Output of a DFT surrogate for known or invented materials (not simulated directly):

| formula | symmetry | theory | estimated energy band gap [eV] |
|---|---|---|---|
| Ge$_{4}$Co$_{4}$Re$_{2}$O$_{25}$ | #2 | ML-HSE06 | 2.38 |